1. SrCuGaSn2 in I-4m2: ML-r2SCAN visible light transmittance of a 10 nm film 17.8 %
2. BaMg2I3Cl3 in Pm: ML-r2SCAN+rVV10 Debye temperature 173 K
3. KBaCrF6 in P21/c: ML-r2SCAN+U CB1–CB2 separation within the CBM spin channel 0.00 eV
4. rhombohedral AgSn₄P₂Pt in R3: ML-r2SCAN ε2 at 0.5 eV excluding the intraband (Drude) term 50
5. orthorhombic Sc₂ZrIr₉ in Imma: ML-r2SCAN (remark: probably metallic, and in good metals electrons carry most of the heat) minimal lattice thermal conductivity (k_min) 0.92 W/m·K
6. orthorhombic RbLiHfSe₂S in Cmcm: ML-r2SCAN phonon free energy Fph(600 K) -172 meV per atom
7. Sr2AuSn in P21/m: ML-r2SCAN reflectance (λ = 450 nm) 38.5 %
8. orthorhombic CaAl₂ in Cmcm: ML-r2SCAN Poisson's ratio 0.196
9. monoclinic KAgS in P2₁/m: ML-r2SCAN+rVV10 shifted to the HSE06 gap optical birefringence at 589 nm 0.28
10. YMgRbTe3 in Cmcm: ML-r2SCAN+rVV10 predicted aV (lowest direct gap) 1.26 eV
11. tetragonal ZnB₂O₄ in I4̄, evaluated at temperature T = 300 K: ML-r2SCAN+rVV10 median mean free path (MFP) of heat-conducting phonons 180 nm
12. monoclinic CdHgTeSe in Cc: ML-r2SCAN+rVV10 and r2SCAN total infrared absorption intensity 659 km/mol